Surrogate-model predictions

When P-4m2 InGaAs2(112) [zincblende (110)]/P4/nmm LaOCl(001) is calculated with ML-predicted r2SCAN+rVV10, the W_sep is 0.2 J m⁻².
When Im-3m V(110) on Fm-3m PbTe(100) is calculated with ML-predicted r2SCAN+rVV10 (remark: this method failed a lab check: work of separation), the W_sep is 2.3 J m⁻².
We ran ML-predicted r2SCAN+rVV10 on F-43m ScAuSn(110)/Fd-3m Si(100) and found that its W_sep is 2.3 J m⁻².
When Cmcm CrB(111)/C2/m In2Ge2O7(110) is calculated with ML-predicted r2SCAN+rVV10 (remark: this method failed a lab check: work of separation), the W_sep is 1.6 J m⁻².
When Pnma IrGe(101)/Fm-3m Au(110) is calculated with ML-predicted r2SCAN+rVV10, the W_sep is 2.4 J m⁻².
We ran ML-predicted r2SCAN+rVV10 on RuAl(110) on a Sn-terminated Zr2SnC(0001) substrate (remark: this method has passed no lab check, and failed one on pairs that react) and found that its W_sep is 3.3 J m⁻².
When Fm-3m Li2Te(111)/Fm-3m CeO2(111) is calculated with ML-predicted r2SCAN+rVV10, the W_sep is 0.7 J m⁻².
When Cmcm TiSi2(001)/I4/mcm Ta2Ni(110) is calculated with ML-predicted r2SCAN+rVV10, the W_sep is 4.3 J m⁻².